Q: What does ML-r2SCAN+rVV10 give for Rb2O(111)/CuAl2(110), coincidence cell 2 (remark: this method failed a lab check)?
A: The ideal work of separation (W_sep) is 0.5 J/m².

Q: What does ML-r2SCAN+rVV10 give for hexagonal CdSe(11-20)/Ca2AsI(10-14) (remark: this method failed a lab check)?
A: The ideal work of separation (W_sep) is 0.7 J/m².

Q: What does ML-r2SCAN+rVV10 give for Y3Al5O12(110)/HfMo2(100) (remark: this method failed a lab check)?
A: The ideal work of separation (W_sep) is 3.2 J/m².

Q: What does ML-r2SCAN+rVV10 give for MnF2(110)/CaO(100) (remark: this method failed a lab check)?
A: The ideal work of separation (W_sep) is 0.7 J/m².